# Surrogate-model predictions for possibly hypothetical materials

Ba2Ho(BO3)2Br [#11], at 300 K
functional: ML-r²SCAN
κL (isotopically pure): 1.28 W/(m K)

Zn2Sn2AsP3 [#5]
functional: ML-r²SCAN
directionally averaged lattice thermal conductivity κl at room temperature for a monoisotopic composition (Peierls–Boltzmann equation, r2SCAN): 28.8 W/(m K)

C16H11N3 [#187], at 300 K
functional: ML-r2SCAN+rVV10
κL (isotopically pure): 2.65 W/(m K)

KNaTiO3 [C2/c], at 300 K
functional: ML-r²SCAN
κL (isotopically pure): 4.1 W/(m K)